Surrogate-model predictions

Crystal	Functional	Remark	Interfacial work of separation [J m⁻²]
I41md NbAs(101) on Fm-3m TiN(100)	estimated r2SCAN+rVV10	-	1.54
I-42m V3S(110) on Pm-3m PrHg(110)	estimated r2SCAN+rVV10	-	2.09
PbClF(001) with an YNiSb(100) overlayer	estimated r2SCAN+rVV10	-	0.65
Ti2C(100) with an YPt2(100) overlayer	estimated r2SCAN+rVV10	-	3.19
Fm-3m Na2Se(111) on R-3m RbHoSe2(10-11)	estimated r2SCAN+rVV10	-	0.33
Nb3Au(100) with a Sm(0001) overlayer	estimated r2SCAN+rVV10	-	3.16
R-3m NiCl2(0001) on P-3m1 La2O3(01-11)	estimated r2SCAN+rVV10	-	0.39
Ir(110) with a Ti2AlN(0001) overlayer	estimated r2SCAN+rVV10	-	6.35
Li(110) on ZrO2-ended BaZrO3(001) (cubic perovskite structure)	estimated r2SCAN+rVV10	this method failed a lab check: a work of adhesion's change between two substrates	1.06
Pm-3m Ba3SnO(100) on Cmcm NaAlF4(010)	estimated r2SCAN+rVV10	this method failed a lab check: work of separation	0.61
Tl(0001) in contact with B-terminated Ta2B(001)	estimated r2SCAN+rVV10	this method has passed no lab check, and failed one on pairs that react	1.62
SrSnO3(010) with a Ni3Se2(10-11) overlayer	estimated r2SCAN+rVV10	this method failed a lab check: work of separation	0.91